Crystal  Space group  Functional  Result
nickel beryllium silicide Ni3Be2Si2  R3m  ML-DFT (r2SCAN)  700–1350 nm absorption cross section per volume of a sphere in water in the small-particle limit 8.13 μm²/μm³
C14H14AgN5O3  Cc  ML-r²SCAN+rVV10 shifted to the HSE06 gap  lowest photon energy with direct absorption coefficient α_dir ≥ 10 μm⁻¹ 4.11 eV
Ca-Zn-Al compound Ca2Zn3Al5  Ibam  ML-DFT (r2SCAN)  imaginary part of the dielectric constant due to interband transitions at 0.5 eV 37.8
Ta2Nb2ZnBRh2  P-6m2  ML-DFT (r2SCAN)  dielectric loss factor ε″ at 633 nm wavelength 28.4
C6H24Ba2N2GeO24  P-1  ML-r²SCAN+U+rVV10  m*_DOS,h 13.3 m₀
Mg3MnFe8O16  R3m  ML-r²SCAN+U  min(E_non-FM) − E_FM -83 meV per magnetic atom
Y6PtSe2S3  C2/m  ML-DFT (r2SCAN)  product of resistivity and mean free path 30.2 ×10⁻¹⁶ Ω m²
Ni-Al-Sn compound Ni4Al3Sn  P4/mmm  ML-DFT (r2SCAN)  Re ε_r at 633 nm wavelength 3.5
Mg-Ni-Zn compound MgNiZn  Imma  ML-DFT (r2SCAN)  imaginary part of the dielectric constant due to interband transitions at 0.5 eV 61
Yb-W-Al compound Yb3W10Al  Immm  ML-DFT (r2SCAN)  R at λ = 633 nm 56.4 %
yttrium copper gold silicide Y2Cu3AuSi4  P-4m2  ML-DFT (r2SCAN)  Fermi velocity v_F (rms) 6.96 ×10⁵ m/s
molybdenum strontium fluoride MoSrF6  C2/m  ML-r²SCAN+rVV10  estimated direct-gap volume deformation potential a_V 0.10 eV